Approximate values from a learned model for materials that may not exist:

Within ML-r2SCAN+rVV10 on a learned potential's paths, S vacancy diffusion in S in P3₁21, No. 152 (path: the easiest) is found to have a migration barrier of 0.67 eV.
S interstitial migration in TiS (titanium sulfide) in P6̄m2, No. 187 (path: the easiest) was studied in ML-r2SCAN on a learned potential's paths, where its migration barrier equals 2.11 eV.
Within ML-r2SCAN on a learned potential's paths, B vacancy diffusion in Mn₂B₃ (manganese boride) in Cmcm, No. 63 (path: the easiest) is found to have a migration barrier of 0.71 eV.
Al migration by the interstitial mechanism in AgTa2Al3 in P6/mmm (path: the easiest) was studied in ML-r2SCAN on a learned potential's paths, where its migration barrier equals 0.71 eV.
Within ML-HSE06 on a learned potential's paths, Eu vacancy diffusion in EuDy₃Ni₂O₈ (europium dysprosium nickel oxide) in P6₃/m, No. 176 (ion charge: 2, path: the easiest) is found to have a migration barrier of 2.42 eV.
Mn vacancy diffusion in MnSnO₄ (manganese tin oxide) in Cmmm, No. 65 (ion charge: 3, path: the easiest) was studied in ML-r2SCAN+U on a learned potential's paths, where its migration barrier equals 2.79 eV.
Within ML-r2SCAN+U on a learned potential's paths, O interstitial migration in Mg₂MnO₄ (magnesium manganese oxide) in I4₁/acd, No. 142 (path: the easiest) is found to have a migration barrier of 0.73 eV.
Se migration by the vacancy mechanism in KCu3Se2 in C2/m (charge: -2, path: the easiest) was studied in ML-HSE06 on a learned potential's paths, where its migration barrier equals 0.83 eV.
Within ML-r2SCAN+U on a learned potential's paths, Th vacancy diffusion in Th₂V₂O₉ (thorium vanadium oxide) in Cmce, No. 64 (ion charge: 1, path: the easiest) is found to have a migration barrier of 2.35 eV.
O vacancy diffusion in calcium ferrite-type Sc₂SrO₄ (ion charge: -2, path: the easiest) was studied in ML-HSE06 on a learned potential's paths, where its migration barrier equals 0.71 eV.
Within ML-r2SCAN on a learned potential's paths, Pr interstitial migration in PrRhS₃ (praseodymium rhodium sulfide) in Pnma, No. 62 (ion charge: 1, path: the easiest) is found to have a migration barrier of 1.23 eV.
K migration by the interstitial mechanism in K2TeF4 in P4/mmm (charge: 1, path: the easiest) was studied in ML-r2SCAN+rVV10 on a learned potential's paths, where its migration barrier equals 0.28 eV.
Ca interstitial migration in Ca₃Ga₂O₆ (calcium gallium oxide) in I4/mmm, No. 139 (ion charge: 2, path: the easiest) was studied in ML-r2SCAN on a learned potential's paths, where its migration barrier equals 0.48 eV.
Within ML-r2SCAN+rVV10 on a learned potential's paths, Te migration by the interstitial mechanism in RhTe2 in P63/mmc (path: the easiest) is found to have a migration barrier of 0.29 eV.
Within ML-r2SCAN on a learned potential's paths, Si vacancy diffusion in In₂CdSiN₄ in I4̄2m, No. 121 (ion charge: 3, path: the easiest) is found to have a migration barrier of 3.57 eV.
Zn migration by the interstitial mechanism in Zn6Cu3Si6Rh2 in P-421m (path: the easiest) was studied in ML-r2SCAN on a learned potential's paths, where its migration barrier equals 0.32 eV.